formula & space group & theory & mean linear thermal expansion at 300 K by r2SCAN [10⁻⁶/K] \\
\hline
Au3 Hg1 & P$\bar{3}$m1 & ML-r2SCAN, quasi-harmonic to first order & 22.6 \\